Output of a DFT surrogate for real and hypothetical materials (not calculations)

[ML-DFT-r2SCAN] LaS/3C-SiC(001) stack: specific interface energy γi = 1.9 J/m^2